Estimated by a model fitted to DFT

IGZO [P2/m], phosphorus-lutetium pair (P<sub>O</sub>–Lu<sub>Ga</sub>), an ordered alloy | surrogate HSE06 | binding energy of the complex for neutral pair from neutral constituents (positive means attraction): -0.01 eV
monoclinic zirconium dioxide [P2<sub>1</sub>/c], oxygen-molybdenum pair (O<sub>i</sub>–Mo<sub>Zr</sub>) | ML-predicted HSE06 (remark: shallow levels aren't counted) | (0/−1) defect level above the top of the valence band: 3.24 eV
HfZrO4 [Pc], P on O's site next to Te on O's site, an ordered alloy | ML-estimated HSE06 (remark: shallow levels aren't counted) | (+5/+3) defect level above the top of the valence band: 2.02 eV
corundum aluminum oxide [R-3c], migration of the Ta<sub>Al</sub>–V<sub>Al</sub> pair, -3 charge state | surrogate r2SCAN | migration barrier: 2.72 eV
zinc-blende gallium antimonide [F-43m], palladium interstitial migration, neutral | surrogate r2SCAN | migration barrier: 0.29 eV
Si [Fd-3m], B migration by the interstitial mechanism, diamond-cubic, charge +3 | estimated r2SCAN | migration barrier: 0.83 eV
A-type lanthana, copper-carbon pair (Cu<sub>i</sub>–C<sub>O</sub>) | ML-HSE06 (remark: shallow levels aren't counted) | (+1/0) defect level above the top of the valence band: 2.85 eV
o-hafnia [Pca2<sub>1</sub>], defect pair of a vanadium interstitial and lutetium on the hafnium site | surrogate HSE06 | binding energy of the complex for Lu<sub>Hf</sub><sup>-1</sup> + vanadium<sub>i</sub><sup>-3</sup> -> (Lu<sub>Hf</sub>–vanadium<sub>i</sub>)<sup>-4</sup> (positive means attraction): -0.12 eV
alpha-quartz SiO2 [P3221], Y on Si's site next to a vacancy of Si | estimated HSE06 (remark: shallow levels aren't counted) | (+1/0) defect level below the bottom of the conduction band: 6.43 eV
ceria (CeO2) [Fm-3m], Al on Ce's site next to a vacancy of Ce | estimated HSE06 | binding energy of the complex for neutral pair from neutral constituents (positive means attraction): 1.15 eV
zinc-blende gallium phosphide, selenium-cadmium pair (Se<sub>P</sub>–Cd<sub>Ga</sub>) | ML-estimated HSE06 | binding energy of the complex for neutral pair from neutral constituents (positive means attraction): 2.82 eV
AlAs [F-43m], Ca migration by the interstitial mechanism, zinc-blende, charge +2 | ML-r2SCAN | migration barrier: 1.53 eV
cubic Y2O3 [Ia-3], interstitial Be next to interstitial H | estimated HSE06 (remark: shallow levels aren't counted) | (+1/−1) defect level above the top of the valence band: 4.87 eV
zinc-blende ZnTe [F-43m], indium interstitial migration, +1 charge state | ML-predicted r2SCAN | migration barrier: 0.95 eV
zinc-blende SiGe [F-43m], oxygen-nitrogen pair (O<sub>i</sub>–N<sub>i</sub>), an ordered alloy | estimated HSE06 (remark: shallow levels aren't counted) | (0/−1) defect level above the top of the valence band: 0.57 eV
bixbyite indium(III) oxide, sulfur-magnesium pair (S<sub>O</sub>–Mg<sub>In</sub>) | ML-HSE06 | binding energy of the complex for Mg<sub>In</sub><sup>-1</sup> + S<sub>O</sub><sup>+6</sup> -> (Mg<sub>In</sub>–S<sub>O</sub>)<sup>+5</sup> (positive means attraction): 3.4 eV
tetragonal rutile tin dioxide, magnesium-copper pair (Mg<sub>Sn</sub>–Cu<sub>Sn</sub>) | estimated HSE06 | binding energy of the complex for Cu<sub>Sn</sub><sup>-2</sup> + Mg<sub>Sn</sub><sup>-2</sup> -> (Cu<sub>Sn</sub>–Mg<sub>Sn</sub>)<sup>-4</sup> (positive means attraction): -1.07 eV
Si2N2O [Cmc21], Li on Si's site next to N on O's site | ML-HSE06 | binding energy of the complex for Li<sub>Si</sub><sup>-3</sup> + N<sub>O</sub><sup>-1</sup> -> (Li<sub>Si</sub>–N<sub>O</sub>)<sup>-4</sup> (positive means attraction): -2.15 eV
B4 zinc oxide, copper-vacancy pair (Cu<sub>i</sub>–V<sub>O</sub>) | ML-HSE06 (remark: shallow levels aren't counted) | (+3/+1) defect level above the top of the valence band: 0.97 eV
zinc-blende GaAs [F-43m], Cl on As's site next to interstitial O | surrogate HSE06 | binding energy of the complex for Fermi level in the middle of the gap (positive means attraction): 0.36 eV
rutile TiO2 [P42/mnm], As on O's site next to Sr on Ti's site | estimated HSE06 | binding energy of the complex for As<sub>O</sub><sup>-1</sup> + Sr<sub>Ti</sub><sup>-2</sup> -> (As<sub>O</sub>–Sr<sub>Ti</sub>)<sup>-3</sup> (positive means attraction): -0.25 eV
zinc-blende CdTe [F-43m], Ag on Cd's site next to interstitial Ni | ML-HSE06 (remark: shallow levels aren't counted) | (+1/0) defect level below the bottom of the conduction band: 0.84 eV
β-silicon nitride [P6<sub>3</sub>/m], carbon interstitial migration, neutral | surrogate HSE06 | migration barrier: 1.14 eV
4H-silicon carbide, sulfur-chlorine pair (S<sub>C</sub>–Cl<sub>C</sub>) | estimated HSE06 | binding energy of the complex for Cl<sub>C</sub><sup>-1</sup> + S<sub>C</sub><sup>0</sup> -> (Cl<sub>C</sub>–S<sub>C</sub>)<sup>-1</sup> (positive means attraction): 0.51 eV